Calculated results with some random noise added

Calculations on the +2 state of Mn_int in GaAs (F-43m) (zinc-blende, unpaired electrons: 5) with approximate r2SCAN yield a migration barrier (in all three dimensions) of 0.51 eV.
With approximate HSE06, we obtain for diffusing P interstitials [+5] in wurtzite BeO (remark: In r2SCAN another form that isn't compact lies up to 0.1 eV below the one that the barrier counts from) a migration barrier (within the (0 0 1) plane) of 3.2 eV.